Q: What does ML-r²SCAN give for NiGaMo in No. 216?
A: The longitudinal wave velocity is 5.82 km/s.